Estimates, from a fitted model

Columns: ML-estimated thermal conductivity [W m⁻¹ K⁻¹]; ML-estimated volume modulus [gigapascals]
ZnCaB2O5 (P21/c): 2.8 90
Ag3NbS3.84Se0.16: 0.8 26.8
K6DyFeTe3O12: 1.2 45.2
AlScSr2S5: 1.3 57
TaYSe4: 1.5 43.6
Bi2BaS2 (I4/mmm): 4.6 39.2
Ti0.57Fe1.43O3: 5.3 174
Dy3SbO7: 1.7 164
Sc7Bi3TeO18: 2.1 140
FeV2CsS7: 1.5 19.9
Ba1.7La0.001F1.3: 5.1 24.8
LiCsS: 1.2 23.0
CdGeP1.56As0.44 (I-42d): 5.0 75
RbLuMo2O8: 2.4 39.2
ZrS0.02Se1.98: 5.5 35.8
MgZrSb: 14 73
Ir2La2O7: 3.2 179
Ta2S2O11 (P21/c): 5.0 50
CoAlPr2O6: 4.0 189
Cu5CsTe3: 0.50 38.6
CdTeO2: 2.4 62
SbTeTm: 12 69
FeAl2 (P6222): 8 134
ZnSnP1.7N0.3: 3.2 77
GaBa3Sb3: 0.9 30.6
NbLi7O6: 2.6 90
Pr2Ge2O7: 2.2 126
Cr3CdSn10P14: 4.0 61
In5Nd3O12: 5.8 158
AgNi2PSe4: 1.5 53
Al0.9Sc0.1HO2: 5.8 139
Mg0.9Zn0.1Te: 3.7 40.1